Output of a DFT surrogate for real and hypothetical materials (not first-principles results)

Crystal; Space group; System; Theory; Remark; Result
CaCdPb2F12; I4/mmm; -; ML-r2SCAN meta-GGA; -; estimated band gap 3.1 eV
bilayer CoNS3; -; -; ML-r²SCAN+rVV10; this method failed a lab check; separation work 0.29 J/m2
CaAsTe; Pnna; Te vacancy defect (Vac_Te); ML-DD-RSH-CAM; further charges may be stable; acceptor ionization energy (0/-) 1.0 eV
Sb₄O₄BrF₃; P2₁/m; -; ML-r2SCAN meta-GGA; -; ε_∞ (r2SCAN) 4.0